Estimates for ideal, clean interfaces

We ran ML-predicted r²SCAN+rVV10 on Pm-3m YMg(100) on a Pm-3m ErMg(100) substrate and found that its work per unit area to separate the interface into two free surfaces is 2.55 J/m².

When R-3m Ca2Pt3O8(0001) on Fm-3m Li2O(111) is calculated with ML-predicted r²SCAN+rVV10, the work per unit area to separate the interface into two free surfaces is 1.21 J/m².

We ran ML-predicted r²SCAN+rVV10 on I4/m Ti5Se4(110) on a Fddd TiSi2(001) substrate and found that its work per unit area to separate the interface into two free surfaces is 1.65 J/m².

When Fm-3m TaC(100) on Fm-3m ScSb(100) is calculated with ML-predicted r²SCAN+rVV10, the work per unit area to separate the interface into two free surfaces is 0.97 J/m².

We ran ML-predicted r²SCAN+rVV10 on Pm-3m TmMg(100) on a Fm-3m DyH2(110) substrate and found that its work per unit area to separate the interface into two free surfaces is 1.6 J/m².

We ran ML-predicted r²SCAN+rVV10 on Fm-3m BaF2(111) on a P4/nmm SnO(001) substrate and found that its work per unit area to separate the interface into two free surfaces is 0.25 J/m².

When Immm V3B4(110) on a P6_3/mmc VP(10-10) substrate is calculated with ML-predicted r²SCAN+rVV10, the work per unit area to separate the interface into two free surfaces is 3.09 J/m².

We ran ML-predicted r²SCAN+rVV10 on Fm-3m Cu(110) on Pm-3m BaZrO3(100) (remark: this method failed a lab check: work of separation) and found that its work per unit area to separate the interface into two free surfaces is 1.33 J/m².